Li2BaTcF8 (C2)
functional: ML-r²SCAN+U
estimated band gap: 2.93 eV

CdZn2Te3 (Cc), at 300 K
functional: ML-r²SCAN+rVV10
isotopically pure lattice thermal conductivity: 6.1 W/(m K)

orthorhombic AgPt<sub>2</sub>Ca<sub>2</sub> (Immm)
functional: ML-r²SCAN
bulk modulus: 86 GPa

ZrC(100)–1L WSSe (S side down) interface
functional: ML-r²SCAN+rVV10 with HSE06 band edges
remark: this method failed a lab check
electron barrier: 0.20 eV